{"compound": "MgInGaS4", "space_group": "I-4", "method": "ML-HSE", "reflectivity below the band gap": 0.14}
{"compound": "K2Ga2O3F2", "space_group": "C2/m", "method": "ML-r²SCAN", "reflectivity below the band gap": 0.050}
{"compound": "MgAlVO4", "space_group": "Imma", "method": "ML-HSE", "reflectivity below the band gap": 0.09}
{"compound": "Ag2TcCl6", "space_group": "R-3", "method": "ML-r2SCAN+rVV10 and HSE06", "reflectivity below the band gap": 0.12}
{"compound": "KScSi2O6", "space_group": "C2/c", "method": "ML-r²SCAN", "reflectivity below the band gap": 0.07}
{"compound": "silver thioarsenite (Ag3AsS3)", "space_group": "P2_13", "method": "ML-r²SCAN", "reflectivity below the band gap": 0.22}
{"compound": "Cs2Co3PdF10", "space_group": "Imma", "method": "ML-r2SCAN and HSE06", "reflectivity below the band gap": 0.054}
{"compound": "PuV7O8F12", "space_group": "P1", "method": "ML-r2SCAN+U and HSE06", "reflectivity below the band gap": 0.12}
{"compound": "Ba3CdTe2O9", "space_group": "P6_3/mmc", "method": "ML-HSE", "reflectivity below the band gap": 0.12}
{"compound": "ordered ZnSnAs0.5P1.5", "space_group": "C2", "method": "ML-r2SCAN and r2SCAN+rVV10", "reflectivity below the band gap": 0.29}
{"compound": "Sr3PN", "space_group": "C2", "method": "ML-HSE", "reflectivity below the band gap": 0.19}
{"compound": "HgGa4P4S", "space_group": "R3m", "method": "ML-HSE", "reflectivity below the band gap": 0.24}
{"compound": "InO2", "space_group": "P-62c", "method": "ML-HSE", "reflectivity below the band gap": 0.10}
{"compound": "PuAl4C4", "space_group": "I4/m", "method": "ML-HSE", "reflectivity below the band gap": 0.29}
{"compound": "Y6RhO12", "space_group": "R-3", "method": "ML-r2SCAN and HSE06", "reflectivity below the band gap": 0.17}
{"compound": "AuAlTeS", "space_group": "Cc", "method": "ML-r²SCAN", "reflectivity below the band gap": 0.21}